Ni2AlSbO6 in R3 | ML-r2SCAN+U (remark: without LO-TO splitting) | top zone-centre optical mode 725 1/cm
CuIn2S3Cl in R-3m | ML-DFT-r2SCAN | me* 0.22 m0
Ca2AuSb in Fm-3m, magnesium substitutional on antimony | ML-DFT-HSE06 (remark: further charges may be stable) | (0/-) charge transition level above the VBM 0.0 eV
HfCuZn in Immm | ML-DFT-r2SCAN | formation energy per atom -0.2 eV atom⁻¹
β-(AlxGa1−x)2O3 (x = 0.375)/β-AlGaO3, (010) orientation, at the in-plane lattice constant of β-Ga2O3 | an ML model of a dielectric-dependent hybrid+SOC (remark: this method failed a lab check) | barrier height for electrons going from β-Al0.75Ga1.25O3 to β-AlGaO3 0.3 eV
BiGa2S4 in P4/nnc, at 300 K | ML-DFT-r2SCAN | isotope-pure lattice thermal conductivity (LTC) 4 W/m-K
Ca3Y2Mg5ZnSb8 in P2_1/c | ML-DFT-r2SCAN | effective mass (holes) 0.3 m0
interface between Au(111) and berlinite-structured GaPO4(01−12) | ML-r2SCAN+rVV10 (remark: this method failed a lab check) | ideal work of separation (W_sep) 0.5 J/m^2